Calculated results with some random noise added

Task: estimate the approximate HSE06 result for a complex of the Hf_Si substitutional defect and Si substituting for N at nearest-neighbour separation in β-Si3N4.
Answer: pair binding energy at total charge -2 -0.02 eV